Values estimated by a neural network for materials that may not exist (not simulated directly).

Q: What does ML-r²SCAN give for a neutral vacant Mg site in In13Mg14 (Pm-3m, no. 221)?
A: The vacancy-induced change in total magnetic moment is 0.001 μ_B.

Q: What does ML-r²SCAN give for Ag4As3 (Immm, no. 71)?
A: The real part ε_1 of the complex permittivity for 633 nm light is -4.5.

Task: estimate the ML-r2SCAN+U result for CoO2Si (P2/c, no. 13).
Answer: stiffness coefficient c66 54.0 GPa

Q: What does ML-r2SCAN+rVV10 give for GeRb2S3 (C2/m, no. 12) (at 300 K)?
A: The κ_lat is 0.64 W m⁻¹ K⁻¹.

Q: What does ML-r2SCAN+rVV10 give for Ca8NiFe2 (C2/m)?
A: The minimum principal-axis bare plasma energy ħω_p,min is 1.62 eV.

Task: estimate the ML-r2SCAN+U shifted to the HSE06 gap result for SrFeBr4 (C2/c).
Answer: ideal solar cell efficiency η (thickness L = 0.5 μm, direct absorption) 0.2 %

Q: What does ML-r2SCAN+rVV10 give for C18H15Cl3PSb (P-1, no. 2)?
A: The glass limit of κ_lat is 0.765 W m⁻¹ K⁻¹.

Task: estimate the ML-r²SCAN result for a neutral vacant Si site in GeSi3Zr2 (Pmmn, no. 59) (Si-rich).
Answer: unrelaxed defect formation energy 1.12 eV